Estimates for ideal, clean interfaces

ruthenium (0001) grown on SrPd₂ (111) / ML-estimated r2SCAN+rVV10 / work of separation per unit area 2.74 J/m2
NdMg₂ (111) grown on ZrRu (100) / ML-estimated r2SCAN+rVV10 / work of separation per unit area 3.62 J/m2
I4/mcm CoSn2(110) on C2/m In2Ge2O7(010) / ML-estimated r2SCAN+rVV10 (remark: this method failed a lab check: work of separation) / work of separation per unit area 1.42 J/m2
tantalum diantimonide (20-1) grown on dicobalt silicide (100) / ML-estimated r2SCAN+rVV10 / work of separation per unit area 3.3 J/m2
lead selenide (100) grown on nickel oxide (100) / ML-estimated r2SCAN+rVV10 / work of separation per unit area 0.77 J/m2
pentatitanium trisilicide (10-10) grown on tetragonal zirconia (001) / ML-estimated r2SCAN+rVV10 (remark: this method failed a lab check: work of separation) / work of separation per unit area 2.73 J/m2
hexagonal cobalt (0001) grown on barium molybdate (101) / ML-estimated r2SCAN+rVV10 (remark: this method failed a lab check: work of separation) / work of separation per unit area 0.6 J/m2
YMg (100) grown on BaNb₄O₆ (001) / ML-estimated r2SCAN+rVV10 / work of separation per unit area 2.33 J/m2
VTc (111) grown on yttrium oxyfluoride (01-12) / ML-estimated r2SCAN+rVV10 (remark: this method failed a lab check: work of separation) / work of separation per unit area 1.34 J/m2
P42/nmc ZrO2(101) on C2/m AlNbO4(001) / ML-estimated r2SCAN+rVV10 / work of separation per unit area 1.99 J/m2
niobium arsenide (103) grown on zirconium ditelluride (0001) / ML-estimated r2SCAN+rVV10 / work of separation per unit area 0.52 J/m2
R-3m NaScO2(0001) on P21/c La2Si2O7(011) / ML-estimated r2SCAN+rVV10 / work of separation per unit area 1.83 J/m2